| Crystal | Symmetry | System | Functional | Result |
|---|---|---|---|---|
| Y2MoO12Se3 | P-1 | - | ML-r2SCAN+rVV10 | predicted bandgap 3.14 eV |
| PbCdB2O6 | R-3 | (10-11) facet | ML-r²SCAN | ionization potential 6.92 eV |
| HgRa2F8 | Immm | at 300 K | ML-r²SCAN | phonon thermal conductivity of the isotopically pure crystal 1.08 W m-1 K-1 |
| Li3Cd28VTe32 | P-42m | - | ML-r2SCAN+rVV10 | shear modulus G 11.5 GPa |